Surrogate-model predictions

ML-r2SCAN+rVV10 gives Pt$_{2}$Ge$_{3}$ (100) on a Nb$_{2}$GaC (10$\bar{1}$0) substrate a work of separation per unit area of 2.61 J m-2. ML-r2SCAN+rVV10 gives CeO$_{2}$ (110) on a Cu$_{2}$GeS$_{3}$ (010) substrate a work of separation per unit area of 1.4 J m-2. ML-r2SCAN+rVV10 gives Pb (111) on a BeS (111)A substrate (remark: this method failed a lab check: work of separation) a work of separation per unit area of 0.6 J m-2. ML-r2SCAN+rVV10 predicts that P63/mcm Hf5Al3N(10-10) on R-3m NaInSe2(10-14) (remark: this method failed a lab check: work of separation) has a work of separation per unit area of 1.69 J m-2. ML-r2SCAN+rVV10 gives Al(111) on Cu2O(111) (cuprite structure) (remark: this method failed a lab check: a work of adhesion's change between two substrates) an interface separation energy of 2.04 J m-2. ML-r2SCAN+rVV10 gives LaMg$_{2}$ (111) on a ZnO (10$\bar{1}$0) substrate (remark: this method failed a lab check: work of separation) a work of separation per unit area of 2.37 J m-2. ML-r2SCAN+rVV10 predicts that NiAl (110) bonded to HfN (110) (rock salt structure) (remark: this method has passed no lab check, and failed one on pairs that react) has an interface separation energy of 3.05 J m-2. ML-r2SCAN+rVV10 gives monoclinic Al$_{2}$O$_{3}$ (100) on a RuAs$_{2}$ (010) substrate a work of separation per unit area of 0.5 J m-2. ML-r2SCAN+rVV10 gives Pm-3m BaNbO3(111) on P2/c ZnWO4(110) (remark: this method failed a lab check: work of separation) a work of separation per unit area of 2.83 J m-2. ML-r2SCAN+rVV10 gives Be (0001) bonded to LiF (001) (rock salt structure) (remark: this method failed a lab check: a work of adhesion's change between two substrates) an interface separation energy of 0.33 J m-2. ML-r2SCAN+rVV10 predicts that ScPt$_{3}$ (100) on a WSe$_{2}$ (0001) substrate (remark: this method failed a lab check: work of separation) has a work of separation per unit area of 1.22 J m-2. ML-r2SCAN+rVV10 predicts that TiGa$_{3}$ (112) on a CaO$_{2}$ (001) substrate (remark: this method failed a lab check: work of separation) has a work of separation per unit area of 4.7 J m-2. ML-r2SCAN+rVV10 predicts that I4/mmm In(001) on Pnnm CuSe2(010) has a work of separation per unit area of 1.09 J m-2. ML-r2SCAN+rVV10 predicts that KMgF$_{3}$ (110) on a cubic ZnS (110) substrate has a work of separation per unit area of 0.8 J m-2. ML-r2SCAN+rVV10 gives MoP (0001) on a Pd (100) substrate a work of separation per unit area of 5.02 J m-2. ML-r2SCAN+rVV10 predicts that Al (100) on a LaMg (111) substrate has a work of separation per unit area of 2.01 J m-2.